Values estimated by a neural network for real and hypothetical materials (not simulated directly).

At the ML-r²SCAN level, the (100) surface plane of Ce₂Cu₃O₁₄Ra₄Y [Pnma, orthorhombic] shows an ionization potential (IP) of 4.47 eV.